Formula, Method, Remark, Result
Imma SiB3(110) on P42/ncm NdBr(001), ML-r2SCAN+rVV10 with HSE06 band edges, 4f levels left out, valence band offset ΔE_v (positive if lower in NdBr) -0.54 eV
InAs(110)/CdTe(110), ML-r2SCAN+rVV10 with HSE06 band edges, -, valence band offset ΔE_v (positive if lower in CdTe) 0.34 eV
CaH₂(001)/Ba₃As₂O₈(01-15), ML-r2SCAN+rVV10 with HSE06 band edges, -, valence band offset ΔE_v (positive if lower in Ba₃As₂O₈) 2.44 eV
ZnWO₄(110)/Ge₃N₄(10-10), ML-r2SCAN+rVV10 with HSE06 band edges, -, valence band offset ΔE_v (positive if lower in Ge₃N₄) -2.03 eV
LiO(0001)/AlN(11-20), ML-r2SCAN+rVV10 with HSE06 band edges, -, valence band offset ΔE_v (positive if lower in AlN) 0.57 eV
HgCdTe₂(100) [zincblende (110)]/cubic GeTe(111), ML-r2SCAN+rVV10 with HSE06 band edges, -, valence band offset ΔE_v (positive if lower in GeTe) -0.73 eV
BaO₂(001)/GaAs(110), ML-r2SCAN+rVV10 with HSE06 band edges, -, valence band offset ΔE_v (positive if lower in GaAs) -0.91 eV
P63mc CdBr2(0001) [4H polytype] on R-3m KTmO2(0001), ML-r2SCAN+rVV10 with HSE06 band edges, 4f levels left out, valence band offset ΔE_v (positive if lower in KTmO₂) -3.35 eV
HfPdSn(110)/monoclinic Al₂O₃(100), ML-r2SCAN+rVV10 with HSE06 band edges, -, valence band offset ΔE_v (positive if lower in Al₂O₃) 4.25 eV
Fd-3m La2Zr2O7(110) on C2/c SrSiO3(11-1), ML-r2SCAN+rVV10 with HSE06 band edges, -, valence band offset ΔE_v (positive if lower in SrSiO₃) 1.08 eV
P3121 Se(10-10) on I-42d AgAlS2(110), ML-r2SCAN+rVV10 with HSE06 band edges, -, valence band offset ΔE_v (positive if lower in AgAlS₂) 0.86 eV
XeF₂(101)/BeSe(110), ML-r2SCAN+rVV10 with HSE06 band edges, -, valence band offset ΔE_v (positive if lower in BeSe) -1.42 eV
CuScO₂(11-20)/LaCuOSe(102), ML-r2SCAN+rVV10 with HSE06 band edges, -, valence band offset ΔE_v (positive if lower in LaCuOSe) -0.84 eV
R3m InSe(0001) on R-3m Sr3P2O8(0001), ML-r2SCAN+rVV10 with HSE06 band edges, -, valence band offset ΔE_v (positive if lower in Sr₃P₂O₈) 0.15 eV
trigonal Si₃N₄(10-10)/IrF₃(10-14), ML-r2SCAN+rVV10 with HSE06 band edges, -, valence band offset ΔE_v (positive if lower in IrF₃) -0.27 eV
BaZrO₃(100)/BaS(100), ML-r2SCAN+rVV10 with HSE06 band edges, -, valence band offset ΔE_v (positive if lower in BaS) -1.47 eV
Sm₂O₂S(0001)/cubic CdS(110), ML-r2SCAN+rVV10 with HSE06 band edges, 4f levels left out, valence band offset ΔE_v (positive if lower in CdS) -0.06 eV
BaZrO₃(100)/KZnF₃(110), ML-r2SCAN+rVV10 with HSE06 band edges, -, valence band offset ΔE_v (positive if lower in KZnF₃) 2.18 eV
SrCaSi(100)/cubic CaZrO₃(110), ML-r2SCAN+rVV10 with HSE06 band edges, -, valence band offset ΔE_v (positive if lower in CaZrO₃) 3.74 eV
I41/a SrWO4(101) on Fm-3m Li2O(111), ML-r2SCAN+rVV10 with HSE06 band edges, -, valence band offset ΔE_v (positive if lower in Li₂O) -1.77 eV
KBr(100)/hexagonal MoS₂(0001), ML-r2SCAN+rVV10 with HSE06 band edges, -, valence band offset ΔE_v (positive if lower in MoS₂) -1.00 eV
Ar(100)/GaS(0001), ML-r2SCAN+rVV10 with HSE06 band edges, -, valence band offset ΔE_v (positive if lower in GaS) -5.00 eV
rhombohedral InSe(0001)/Bi₂Al₄O₉(100), ML-r2SCAN+rVV10 with HSE06 band edges, -, valence band offset ΔE_v (positive if lower in Bi₂Al₄O₉) 0.07 eV
Fd-3m ZnAl2S4(111) on I4/mmm Ba4As2O(001), ML-r2SCAN+rVV10 with HSE06 band edges, -, valence band offset ΔE_v (positive if lower in Ba₄As₂O) -2.05 eV